Machine-learning estimates, not calculations

The Ca-W pair (Ca_Hf–W_Zr) in HfZrO4 (HZO) [Pc, monoclinic] (an ordered alloy) was studied in ML-estimated DFT-HSE06, where its pairing energy for Ca_Hf (q = -2) + W_Zr (q = -2) ⇌ (Ca_Hf–W_Zr) (q = -4) (positive if bound) equals -0.37 eV. Within ML-DFT-HSE06, Ni on Hf's site next to interstitial Cr in HfO2 [Pca21] is found to have a pairing energy for Ni_Hf (q = -2) + Cr_i (q = -1) ⇌ (Ni_Hf–Cr_i) (q = -3) (positive if bound) of 0.92 eV.